ML estimates for real and hypothetical materials (not simulated directly):

ML-DD-RSH-CAM gives Sn on As's site in MgSnAs2 in I-42d (remark: further charges may be stable) a transition level above valence band (+1/0) of 0.36 eV.
ML-DFT-HSE06 gives an interstitial hydrogen atom in Ca$_{2}$TiSnSi$_{2}$O$_{10}$ in P$\bar{1}$ (remark: further charges may be stable) a transition level above valence band (+1/0) of 3.84 eV.
ML-DFT-HSE06 predicts that dysprosium on the zinc site in K$_{2}$ZnNiO$_{4}$ in P2/c (remark: further charges may be stable; 4f levels left out) has a transition level above valence band (+1/0) of 1.69 eV.
ML-DFT-HSE06 gives nitrogen on the germanium site in Sb$_{6}$Ge$_{5}$ in R$\bar{3}$c (remark: further charges may be stable) a transition level above valence band (+1/0) of 0.27 eV.
ML-DD-RSH-CAM predicts that Tb on Ag's site in PbAg2GeS4 in P3121 (remark: further charges may be stable; 4f levels left out) has a transition level above valence band (+1/0) of 1.88 eV.
ML-r2SCAN with HSE06 band edges predicts that indium on the cadmium site in MgCdSi$_{2}$P$_{4}$ in I$\bar{4}$ (remark: further charges may be stable) has a transition level above valence band (+1/0) of 2.12 eV.
ML-r2SCAN+rVV10 with HSE06 band edges predicts that oxygen on the arsenic site in arsenic triselenide (As$_{2}$Se$_{3}$) in C2/m (remark: further charges may be stable) has a transition level above valence band (+1/0) of 0.26 eV.
ML-DFT-HSE06 predicts that Pr on Hf's site in Hf2TeO7 in P21/c (remark: further charges may be stable; 4f levels left out) has a transition level above valence band (+1/0) of 0.67 eV.
ML-DD-RSH-CAM gives a vacant rubidium site in Rb$_{2}$AgAs in Cmcm (remark: further charges may be stable) a transition level above valence band (+1/0) of 0.17 eV.
ML-r2SCAN+rVV10 with HSE06 band edges predicts that antimony on the germanium site in La$_{3}$CuGeSe$_{7}$ in P6$_{3}$ (remark: further charges may be stable) has a transition level above valence band (+1/0) of 1.21 eV.
ML-r2SCAN with HSE06 band edges predicts that magnesium on the copper site in CuZn$_{2}$SbSe$_{4}$ in I$\bar{4}$2m (remark: further charges may be stable) has a transition level above valence band (+1/0) of 1.08 eV.
ML-DD-RSH-CAM gives N vacancy in AlGa7N8 in Cm (remark: further charges may be stable) a transition level above valence band (+1/0) of 3.58 eV.
ML-DFT-HSE06 predicts that an interstitial hydrogen atom in orthorhombic BaCu$_{2}$Se$_{2}$ (remark: further charges may be stable) has a transition level above valence band (+1/0) of 0.49 eV.
ML-r2SCAN with HSE06 band edges predicts that molybdenum on the tantalum site in Sr$_{2}$InTaO$_{6}$ in C2/m (remark: further charges may be stable) has a transition level above valence band (+1/0) of 3.65 eV.
ML-r2SCAN+rVV10 with HSE06 band edges predicts that La on Hg's site in LiHg2AlTe4 in I-42m (remark: further charges may be stable) has a transition level above valence band (+1/0) of 1.43 eV.
ML-DD-RSH-CAM gives iodine on the selenium site in Ba$_{2}$SeS in R$\bar{3}$m (remark: further charges may be stable) a transition level above valence band (+1/0) of 3.48 eV.
ML-DFT-HSE06 predicts that interstitial Hf in Sc4Hf3O12 in P-1 (remark: further charges may be stable) has a transition level above valence band (+1/0) of 5.16 eV.
ML-r2SCAN with HSE06 band edges gives a vacant barium site in Ba$_{6}$Bi$_{2}$Te$_{3}$O$_{18}$ in Immm (remark: further charges may be stable) a transition level above valence band (+1/0) of 0.18 eV.
ML-DD-RSH-CAM predicts that an interstitial hydrogen atom in Na$_{2}$HgO$_{2}$ in I4/mmm (remark: further charges may be stable) has a transition level above valence band (+1/0) of 3.44 eV.
ML-DFT-HSE06 predicts that magnesium on the strontium site in Sr$_{4}$AlNbO$_{8}$ in P2$_{1}$/c (remark: further charges may be stable) has a transition level above valence band (+1/0) of 0.87 eV.
ML-DD-RSH-CAM gives carbon on the oxygen site in La$_{2}$ZnPtO$_{6}$ in P2$_{1}$/c (remark: further charges may be stable) a transition level above valence band (+1/0) of 2.00 eV.
ML-r2SCAN with HSE06 band edges predicts that tungsten on the zirconium site in orthorhombic zirconium tungsten phosphate (remark: further charges may be stable) has a transition level above valence band (+1/0) of 3.55 eV.
ML-r2SCAN with HSE06 band edges predicts that gadolinium on the magnesium site in antifluorite dimagnesium carbide (remark: further charges may be stable; 4f levels left out) has a transition level above valence band (+1/0) of 1.33 eV.
ML-r2SCAN+rVV10 with HSE06 band edges predicts that lanthanum on the mercury site in MgHg$_{3}$S$_{4}$ in P$\bar{4}$3m (remark: further charges may be stable) has a transition level above valence band (+1/0) of 1.36 eV.